LaNi₄Si₄ in I4/m, #87 was studied in ML-DFT-HSE06, where its estimated band gap equals 0.00 eV.
A neutral vacant oxygen site in Bi₃Te₂O in P3̄m1, #164 (O-rich growth conditions) was studied in ML-r2SCAN+rVV10, where its formation energy equals 2.46 eV.
amorphous Al₂O₃ with a crystalline Zr₃ScC₄ overlayer, with 7 interfacial O atoms per nm² was studied in ML-DFT-r2SCAN (remark: a learned potential made the glass), where its unrelaxed work of separation equals 1.75 J/m².
Within ML-DFT-r2SCAN, a neutral vacant oxygen site in LiSr₂RuO₆ in I4/m, #87 (O-rich growth conditions) is found to have a formation energy of 0.96 eV.